A fitted model's guesses for possibly hypothetical materials

an ML model of a dielectric-dependent hybrid+SOC predicts that the β-Al$_{1.25}$In$_{0.5}$Ga$_{0.25}$O$_{3}$/β-Al$_{0.75}$In$_{0.5}$Ga$_{0.75}$O$_{3}$ interface on a ($\bar{2}$01) β-Al$_{1.5}$Ga$_{0.5}$O$_{3}$ substrate (remark: this method failed a lab check) has a VBM of β-Al$_{1.25}$In$_{0.5}$Ga$_{0.25}$O$_{3}$ relative to β-Al$_{0.75}$In$_{0.5}$Ga$_{0.75}$O$_{3}$ of -0.19 eV.
ML-r2SCAN+rVV10 with HSE06 band edges gives Pd(111)/monolayer α-In$_{2}$Se$_{3}$ (octahedral In down) (remark: this method failed a lab check) a Φ$_{Bn}$ of -0.20 eV.
ML-DFT (r2SCAN) predicts that Ca$_{8}$Sb$_{3}$As$_{4}$PAu$_{8}$ (Cmm2) has a free-carrier plasma frequency of 1.89 eV.
ML-DFT (r2SCAN) predicts that PbIn$_{8}$O$_{8}$(221) surface (Fm$\bar{3}$m) has a H adsorption energy (r2SCAN) of -0.54 eV.
ML-DFT (r2SCAN) gives (Ce,Te)O$_{x}$-inserted amorphous SiO$_{2}$/HfO$_{2}$ (inserted cations: 50% Ce, 50% Te) (remark: a learned potential made the glass; this method failed a lab check; the HfO2 is largely crystalline) a ΔV$_{T}$ of -0.630 V.
ML-DFT (r2SCAN) predicts that Rb2K3AuAs2 (P63/mmc) (temperature: 300) has an isotopically pure average lattice thermal conductivity at 300 K (r2SCAN, BTE) of 0.61 W m⁻¹ K⁻¹.
ML-r2SCAN+rVV10 gives P213 PtAl(100) on P-1 HfZrO4(101) [baddeleyite (-101)] (remark: this method failed a lab check) a work of interfacial separation of 1.57 J m⁻².
ML-DFT (r2SCAN) predicts that Rb2CeTe3O12 (R-3m) has an effective mass of electrons of 1.61 mₑ.
ML-r2SCANh gives Li$_{6}$Er(BO$_{3}$)$_{3}$ (P2$_{1}$/c) (remark: without LO-TO splitting) a highest optical phonon frequency at Γ of 1390 1/cm.
ML-r2SCAN+rVV10 gives BPF$_{6}$ (P3) a hole effective mass m$_{h}$* of 4.7 mₑ.
ML-r2SCAN+rVV10 gives a neutral vacancy on the Si sublattice in SiS$_{2}$ (P4/nmm) (silicon-rich environment) a defect formation energy of 4.07 eV.
ML-DFT (r2SCAN) predicts that amorphous Zn61Na39 oxide (remark: a learned potential made the glass) has a static dielectric constant ε$_{0}$ of 10.5.